Compound & Symmetry & System & Functional & ΔEf [eV] \\
\hline
orthorhombic AlTiTaN4 & Pnma, No. 62 & neutral Ta vacancy (VTa), Ta-rich & ML-r2SCAN meta-GGA & 9.45 \\
YMgTi2N4 & Cmmm & neutral N vacancy, N-rich & ML-r2SCAN meta-GGA & 3.23 \\
monoclinic C9H10N2 & P21, No. 4 & neutral N vacancy (VN), N-rich & ML-r2SCANh & 1.65 \\
GeTe & Fm-3m & neutral Ge vacancy, Ge-rich & ML-r2SCAN+rVV10 & -0.20 \\
monoclinic Ni7B2SbO14 & P2/m, No. 10 & neutral O vacancy (VO), O-rich & ML-r2SCAN+U & 2.12 \\
BaCu2GeTe4 & P3121 & neutral Cu vacancy, Cu-rich & ML-r2SCAN meta-GGA & 0.11 \\
monoclinic LaGa12Al3N16 & C2, No. 5 & neutral N vacancy (VN), N-rich & ML-r2SCAN meta-GGA & 3.18 \\
hexagonal CdTi3N2 & P63/mmc, No. 194 & neutral N vacancy (VN), N-rich & ML-r2SCAN meta-GGA & 4.17 \\
Bi5O6(VO4) & P2/m & neutral O vacancy, O-rich & ML-r2SCAN meta-GGA & 3.25 \\
triclinic LaCu3Sc2Ta2O12 & P1, No. 1 & neutral O vacancy (VO), O-rich & ML-r2SCAN meta-GGA & 3.91 \\
orthorhombic CaNMn & Imma, No. 74 & neutral Mn vacancy (VMn), Mn-rich & ML-r2SCAN meta-GGA & 1.63 \\
trigonal LaGaTeO6 & P312, No. 149 & neutral O vacancy (VO), O-rich & ML-r2SCAN meta-GGA & 3.22 \\
AcBiO3 & R3c & neutral O vacancy, O-rich & ML-r2SCAN meta-GGA & 4.28 \\
SiO2 & Pa-3 & neutral Si vacancy, Si-rich & ML-r2SCAN meta-GGA & 12.72 \\
rhombohedral Sr3V2S8 & R-3m, No. 166 & neutral S vacancy (Vac_{S}), S-rich & ML-r2SCAN+rVV10 & 2.19 \\
cubic ordered Hg0.125Zn0.875Te & F-43m, No. 216 & neutral Zn vacancy (VZn), Zn-rich & ML-r2SCAN+rVV10 & 2.20 \\
tetragonal Sr2Ti2Sb2OCl2 & I4/mmm, No. 139 & neutral Sr vacancy (VSr), Sr-rich & ML-r2SCAN meta-GGA & 3.93 \\
orthorhombic ScVTe4 & Cmc21, No. 36 & neutral Te vacancy (Vac_{Te}), Te-rich & ML-r2SCAN+rVV10 & 1.29 \\
rhombohedral Sr6Li2TlInS10 & R3m, No. 160 & neutral S vacancy (VS), S-rich & ML-r2SCAN meta-GGA & 0.97 \\
MoO2 & P42/mnm & neutral Mo vacancy, Mo-rich & ML-r2SCAN+U & 4.59 \\
tetragonal PrNb2Ge2 & I4/mmm, No. 139 & neutral Nb vacancy (VNb), Nb-rich & ML-r2SCAN meta-GGA & 2.44 \\
monoclinic TiSc5C6 & C2/m, No. 12 & neutral C vacancy (VC), C-rich & ML-DFT (PBEsol) & -0.15 \\
hexagonal magnesium selenide & P63mc, No. 186 & neutral Se vacancy (VSe), Se-rich & ML-r2SCAN+rVV10 & 4.57 \\
hexagonal K6Ba9Si3Br8Cl4 & P-6m2, No. 187 & neutral Ba vacancy (VBa), Ba-rich & ML-r2SCAN+rVV10 & 2.05 \\
triclinic Al4Cd3PoTe7Se15S2 & P1, No. 1 & neutral Cd vacancy (VCd), Cd-rich & ML-r2SCAN meta-GGA & 2.17 \\
monoclinic Y5InN6 & C2/m, No. 12 & neutral In vacancy (VIn), In-rich & ML-r2SCAN meta-GGA & 4.55 \\
tetragonal Er10Pb4C3 & I4/mmm, No. 139 & neutral Er vacancy (VEr), Er-rich & ML-r2SCAN meta-GGA & 1.37 \\
cubic Be4PoTe3 & P-43m, No. 215 & neutral Po vacancy (VPo), Po-rich & ML-r2SCAN+rVV10 & 4.12 \\
hexagonal Nb2MnRu3 & P63/mmc, No. 194 & neutral Ru vacancy (VRu), Ru-rich & ML-r2SCAN meta-GGA & 2.34 \\
rhombohedral Y3P2F3 & R-3m, No. 166 & neutral P vacancy (VP), P-rich & ML-r2SCAN meta-GGA & 3.49 \\
trigonal iron(III) vanadate & P3121, No. 152 & neutral O vacancy (Vac_{O}), O-rich & ML-r2SCAN+U & 3.78 \\
monoclinic Cu2MgS3 & Cc, No. 9 & neutral Mg vacancy (VMg), Mg-rich & ML-r2SCAN+rVV10 & 4.84 \\